ML estimates for real and hypothetical materials (not calculations)

Task: estimate the ML-r2SCAN+rVV10 with HSE06 band edges result for rhombohedral NaTmS₂(10-14)/cubic LiCl(100), fit 2 (remark: 4f levels left out).
Answer: VBO (film − the substrate) 2.2 eV

Q: What does ML-r2SCAN+rVV10 with HSE06 band edges give for P-3m1 BaMg2Sb2(10-11) on F-43m AlP(111)B, fit 3?
A: The VBO (film − the substrate) is 0.8 eV.

Q: What does ML-r2SCAN+rVV10 with HSE06 band edges give for cubic CaS(100)/rhombohedral Y₆WO₁₂(11-20)?
A: The VBO (film − the substrate) is 1.2 eV.

Task: estimate the ML-r2SCAN+rVV10 with HSE06 band edges result for rhombohedral RbIO₃(11-20)/cubic CdSe(110).
Answer: VBO (film − the substrate) -1.4 eV

Task: estimate the ML-r2SCAN+rVV10 with HSE06 band edges result for monoclinic Cu₂GeS₃(010)/trigonal CaZn₂As₂(0001).
Answer: VBO (film − the substrate) -0.3 eV

Q: What does ML-r2SCAN+rVV10 with HSE06 band edges give for Pnma Mg2SiO4(101) on C2/m As2Te3(001)?
A: The VBO (film − the substrate) is -2.2 eV.

Q: What does ML-r2SCAN+rVV10 with HSE06 band edges give for hexagonal CdS(10-10)/orthorhombic Rh₂S₃(100)?
A: The VBO (film − the substrate) is -0.9 eV.

Task: estimate the ML-r2SCAN+rVV10 with HSE06 band edges result for tetragonal ZrO₂(001)/hexagonal CdS(11-20), fit 2.
Answer: VBO (film − the substrate) -2.0 eV

Q: What does ML-r2SCAN+rVV10 with HSE06 band edges give for tetragonal SrS₂(112)/cubic GaAs(100), fit 2?
A: The VBO (film − the substrate) is -0.6 eV.

Task: estimate the ML-r2SCAN+rVV10 with HSE06 band edges result for rock-salt MgO(100)/orthorhombic Bi₂S₃(100).
Answer: VBO (film − the substrate) -0.5 eV

Task: estimate the ML-r2SCAN+rVV10 with HSE06 band edges result for pyrite-type PtAs₂(100)/hexagonal InN(11-20).
Answer: VBO (film − the substrate) 1.1 eV

Q: What does ML-r2SCAN+rVV10 with HSE06 band edges give for rhombohedral Th₃N₄(0001)/cubic InP(110)?
A: The VBO (film − the substrate) is -0.2 eV.

Task: estimate the ML-r2SCAN+rVV10 with HSE06 band edges result for Pnna BiTaO4(110) on Fm-3m CaF2(111).
Answer: VBO (film − the substrate) 2.4 eV

Task: estimate the ML-r2SCAN+rVV10 with HSE06 band edges result for orthorhombic FeP₂(010)/hexagonal BaNiO₃(11-20).
Answer: VBO (film − the substrate) 1.5 eV

Task: estimate the ML-r2SCAN+rVV10 with HSE06 band edges result for hexagonal CdS(10-10)/orthorhombic PbBr₂(001).
Answer: VBO (film − the substrate) 0.6 eV

Task: estimate the ML-r2SCAN+rVV10 with HSE06 band edges result for trigonal CaMg₂Sb₂(10-11)/cubic GaSb(110).
Answer: VBO (film − the substrate) -0.1 eV

Q: What does ML-r2SCAN+rVV10 with HSE06 band edges give for tetragonal Bi₂OS₂(001)/orthorhombic YCuS₂(001)?
A: The VBO (film − the substrate) is 0.2 eV.

Q: What does ML-r2SCAN+rVV10 with HSE06 band edges give for hexagonal BeO(0001)A/rhombohedral Ca₂PI(0001)?
A: The VBO (film − the substrate) is -3.8 eV.

Task: estimate the ML-r2SCAN+rVV10 with HSE06 band edges result for Pm-3m SrZrO3(100) on P63/mmc MoS2(0001).
Answer: VBO (film − the substrate) -0.4 eV

Q: What does ML-r2SCAN+rVV10 with HSE06 band edges give for α-Bi₂Ti₄O₁₁(100)/orthorhombic Sr₃Sn₂O₇(100)?
A: The VBO (film − the substrate) is -0.1 eV.

Q: What does ML-r2SCAN+rVV10 with HSE06 band edges give for rhombohedral KLaO₂(0001)/orthorhombic Sb₂Se₃(100)?
A: The VBO (film − the substrate) is 0.6 eV.

Q: What does ML-r2SCAN+rVV10 with HSE06 band edges give for cubic LiCl(100)/sillenite Bi₁₂SiO₂₀(100)?
A: The VBO (film − the substrate) is -0.7 eV.

Task: estimate the ML-r2SCAN+rVV10 with HSE06 band edges result for F-43m NdPdBi(110) on P21/m In6S7(101) (remark: 4f levels left out).
Answer: VBO (film − the substrate) 0.7 eV

Q: What does ML-r2SCAN+rVV10 with HSE06 band edges give for orthorhombic Sr₂PdO₃(001)/Th₂N₂S(101) [I4/mmm], fit 2?
A: The VBO (film − the substrate) is -1.1 eV.